Surrogate-model predictions

| Compound | System | Theory | Result |
|---|---|---|---|
| monoclinic HfO2 | Fe at an interstitial site next to N at an interstitial site | surrogate HSE06 | energy released by the reaction Fe_i(+1) + N_i(-1) → Fe_i–N_i(0) 0.89 eV |
| 4H-SiC | Si on the C sublattice adjacent to substitutional W on the C site | ML-predicted HSE06 | binding energy (positive if they attract) (between neutral defects) 0.08 eV |